Machine-learning estimates, not calculations

* cubic PbTe (111) covered by tetragonal NbP (101): ML-estimated r²SCAN+rVV10 (remark: this method failed a lab check: work of separation) work of interfacial separation 1.26 J m⁻²
* tetragonal CuAl2 (110) covered by hexagonal AlB2 (10-11): ML-estimated r²SCAN+rVV10 work of interfacial separation 2.08 J m⁻²
* tetragonal NbTe4 (110) covered by B2 PrHg (110): ML-estimated r²SCAN+rVV10 work of interfacial separation 1.58 J m⁻²
* cubic CsPbF3 (110) covered by cubic NaBr (110): ML-estimated r²SCAN+rVV10 work of interfacial separation 0.37 J m⁻²
* wurtzite-stannite Cu2CdSiSe4 (010) covered by cubic Ir (110): ML-estimated r²SCAN+rVV10 (remark: this method failed a lab check: work of separation) work of interfacial separation 1.93 J m⁻²
* I4/mmm RbAgO(101) on I4/mcm Ba3SiO5(110): ML-estimated r²SCAN+rVV10 work of interfacial separation 1.27 J m⁻²
* face-centered cubic Pt (111) covered by pyrochlore Bi2Ru2O7 (111): ML-estimated r²SCAN+rVV10 work of interfacial separation 2.09 J m⁻²
* hexagonal Ti (0001) covered by L12 Ni3Si (111): ML-estimated r²SCAN+rVV10 work of interfacial separation 5.18 J m⁻²
* tetragonal SrGa4 (112) covered by fluorite-type PtIn2 (110): ML-estimated r²SCAN+rVV10 work of interfacial separation 1.56 J m⁻²
* orthorhombic Bi2TeO6 (010) covered by cubic RbF (100): ML-estimated r²SCAN+rVV10 work of interfacial separation 0.79 J m⁻²
* hexagonal GaN (11-20) covered by cubic Cu3Au (110): ML-estimated r²SCAN+rVV10 (remark: this method failed a lab check: work of separation) work of interfacial separation 1.8 J m⁻²
* cubic K2Pt (110) covered by hexagonal Ta2GaC (0001): ML-estimated r²SCAN+rVV10 (remark: this method failed a lab check: work of separation) work of interfacial separation 1.99 J m⁻²